Estimates for ideal, clean interfaces

Ir(001)/Ta2B(101) interface / ML-estimated r²SCAN+rVV10 (remark: this method has passed no lab check, and failed one on pairs that react) / ideal work of separation (W_sep) 6.16 J m⁻²
Fm-3m NbN(100) on F-43m CdSe(100) / ML-estimated r²SCAN+rVV10 (remark: this method failed a lab check: work of separation) / separation work 0.95 J m⁻²
AgYTe2(100) (P-421m)/WSe2(0001) (P63/mmc) interface / ML-estimated r²SCAN+rVV10 / separation work 0.2 J m⁻²
P-421m BaSe3(001) on R-3m BaGeF6(10-10) / ML-estimated r²SCAN+rVV10 / separation work 0.33 J m⁻²
Cu3Au(100) (Pm-3m)/Cr5B3(001) (I4/mcm) interface / ML-estimated r²SCAN+rVV10 / separation work 4.54 J m⁻²
HfH2(112) (I4/mmm)/Pt2Si(101) (I4/mmm) interface / ML-estimated r²SCAN+rVV10 / separation work 2.71 J m⁻²
PtIn2(110) (Fm-3m)/C(0001) (P63/mmc) interface / ML-estimated r²SCAN+rVV10 / separation work 0.34 J m⁻²
HfO2(111) (Fm-3m)/NaInSe2(01-12) (R-3m) interface / ML-estimated r²SCAN+rVV10 / separation work 0.26 J m⁻²
VB2(10-12) (P6/mmm)/NbO(100) (Pm-3m) interface / ML-estimated r²SCAN+rVV10 / separation work 5.25 J m⁻²
CuAl2(110) (I4/mcm)/ZnTe(111)A (F-43m) interface / ML-estimated r²SCAN+rVV10 (remark: this method failed a lab check: work of separation) / separation work 1.11 J m⁻²
Ta2Si(211) (I4/mcm)/NbC(100) (Fm-3m) interface / ML-estimated r²SCAN+rVV10 / separation work 3.07 J m⁻²
TbAs(100) (Fm-3m)/Ba2In2O5(100) (Ima2) interface / ML-estimated r²SCAN+rVV10 (remark: this method failed a lab check: work of separation) / separation work 2.24 J m⁻²
TaO2(110) (P42/mnm)/Ca3SiO(110) (Pnma) interface / ML-estimated r²SCAN+rVV10 (remark: this method failed a lab check: work of separation) / separation work 1.94 J m⁻²
Ru(0001) (P63/mmc)/KMgH3(110) (Pm-3m) interface / ML-estimated r²SCAN+rVV10 (remark: this method failed a lab check: work of separation) / separation work 1.92 J m⁻²
F-43m BeS(110) on Fm-3m K2Te(110) / ML-estimated r²SCAN+rVV10 / separation work 0.45 J m⁻²
Ni(111)/WO2(111) interface / ML-estimated r²SCAN+rVV10 (remark: this method has passed no lab check, and failed one on pairs that react) / ideal work of separation (W_sep) 2.19 J m⁻²
HfB2(10-11) (P6/mmm)/Zr2Ni(110) (I4/mcm) interface / ML-estimated r²SCAN+rVV10 / separation work 4.1 J m⁻²
NdPt2(111) (Fd-3m)/Mo2C(010) (Pbcn) interface / ML-estimated r²SCAN+rVV10 / separation work 3.88 J m⁻²
NbSe2(0001) (P63/mmc)/TiSi2(111) (Fddd) interface / ML-estimated r²SCAN+rVV10 / separation work 0.76 J m⁻²
Y2C(10-14) (R-3m)/4H SiC(11-20) interface / ML-estimated r²SCAN+rVV10 (remark: this method failed a lab check: work of separation) / separation work 3.24 J m⁻²
Ga(010)/Ni2Si(100) interface / ML-estimated r²SCAN+rVV10 (remark: this method has passed no lab check, and failed one on pairs that react) / ideal work of separation (W_sep) 2.71 J m⁻²
Cmcm SrSn(001) on P63/mmc NiSb(10-11) / ML-estimated r²SCAN+rVV10 / separation work 1.61 J m⁻²
CuAl2(101) (I4/mcm)/CsO(010) (Immm) interface / ML-estimated r²SCAN+rVV10 (remark: this method failed a lab check: work of separation) / separation work 0.79 J m⁻²
P-3m1 Co2AlSi2(01-11) on F-43m CuI(100) / ML-estimated r²SCAN+rVV10 (remark: this method failed a lab check: work of separation) / separation work 0.78 J m⁻²